- MnSiCrSe4 in Pmm2: ML-r2SCAN+U (remark: without LO-TO splitting) ω_max(Γ) 394 cm-1
- Hg4BeSe5 in I-4, interstitial H: ML-HSE06 hybrid DFT (remark: further charges may be stable) ε(+/0) − Ev 0.6 eV